Estimated by a model fitted to DFT

We ran ML-r2SCAN+rVV10 on C2/c YNbO₄(010) on F-43m GaP(110) and found that its work of separation per unit area is 0.54 J/m^2.

We ran ML-r2SCAN+rVV10 on Pm-3m Ni3Si(100) on Pbam Ti9Se2(010) and found that its work of separation per unit area is 3.91 J/m^2.

When P4/mbm Ta₃B₂(110) on I-43m Pd₁₆S₇(110) is calculated with ML-r2SCAN+rVV10, the work of separation per unit area is 4.27 J/m^2.

We ran ML-r2SCAN+rVV10 on P-3m1 Ti₂O(01-11) on C2/m TaSb₂(20-1) and found that its work of separation per unit area is 2.39 J/m^2.

When TiSi₂(111) (C49 structure) covered by La(001) is calculated with ML-r2SCAN+rVV10 (remark: this method has passed no lab check, and failed one on pairs that react), the interface separation energy is 2.57 J/m^2.

When Pmn2₁ WTe₂(001) on C2/m MgV₂O₆(001) is calculated with ML-r2SCAN+rVV10 (remark: this method failed a lab check: work of separation), the work of separation per unit area is 0.26 J/m^2.

When Pm-3n V₃Sb(110) on Fm-3m Pd(100) is calculated with ML-r2SCAN+rVV10, the work of separation per unit area is 5.4 J/m^2.

We ran ML-r2SCAN+rVV10 on Im-3m Nb(100) on P6₃mc CdS(11-20) (remark: this method failed a lab check: work of separation) and found that its work of separation per unit area is 2.21 J/m^2.

When Pnnm FeP₂(001) on P6₃/mmc LiNbO₂(0001) is calculated with ML-r2SCAN+rVV10, the work of separation per unit area is 1.24 J/m^2.

When I4/mmm In(101) on Ibam SiSe₂(010) is calculated with ML-r2SCAN+rVV10 (remark: this method failed a lab check: work of separation), the work of separation per unit area is 0.26 J/m^2.

When Pnma ZrGe(110) on Pm-3m SmRh(110) is calculated with ML-r2SCAN+rVV10, the work of separation per unit area is 2.49 J/m^2.

We ran ML-r2SCAN+rVV10 on Fm-3m TaC(100) on P4/mmm TaRu(101) and found that its work of separation per unit area is 3.6 J/m^2.